Q: What does ML-r2SCAN+rVV10 give for Ba2OBrF in Cm, no. 8?
A: The phonon free energy at 200 K is 0 meV per atom.

Q: What does ML-r²SCAN give for tungsten mononitride in P-6m2, no. 187?
A: The phonon free energy at 200 K is 44 meV per atom.

Q: What does ML-r2SCAN+rVV10 give for K5Pr3Hf2Cu2Se12 in P-1, no. 2?
A: The phonon free energy at 200 K is -9 meV per atom.

Task: estimate the ML-r²SCAN result for Hf2CuAs in P21/m.
Answer: phonon free energy at 200 K 3 meV per atom